# Output of a DFT surrogate for real and hypothetical materials

When CoAl on an AlP (110) substrate is calculated with ML-r2SCAN, the specific interface energy γ_i is 1.47 J m-2.
We ran ML-r2SCAN on Pt2Ga3 on a BeTe (001) substrate and found that its specific interface energy γ_i is 0.79 J m-2.
When YAu on a GaN (0001) substrate is calculated with ML-r2SCAN, the specific interface energy γ_i is 0.63 J m-2.
When WRh3 on an AlGaN2 (000-1) substrate is calculated with ML-r2SCAN, the specific interface energy γ_i is 1.91 J m-2.
When ZrZn on a H-terminated diamond (110) substrate is calculated with ML-r2SCAN, the specific interface energy γ_i is 0.67 J m-2.
When Y3Au2 on a ZnO (10-10) substrate is calculated with ML-r2SCAN, the specific interface energy γ_i is -4.61 J m-2.
We ran ML-r2SCAN on PtSi on an InP (001) substrate and found that its specific interface energy γ_i is 0.69 J m-2.
We ran ML-r2SCAN on ScNi on a ZnS (001) substrate and found that its specific interface energy γ_i is -1.11 J m-2.
We ran ML-r2SCAN on PdGe on a H-terminated diamond (111) substrate and found that its specific interface energy γ_i is 0.10 J m-2.
When Ta3Sn on a GaAs (001) substrate is calculated with ML-r2SCAN, the specific interface energy γ_i is 0.73 J m-2.
We ran ML-r2SCAN on CoIn3 on a Si (110) substrate, with segregated B and found that its specific interface energy γ_i is 0.77 J m-2.
We ran ML-r2SCAN on ScGa3 on an AlP (110) substrate and found that its specific interface energy γ_i is 0.56 J m-2.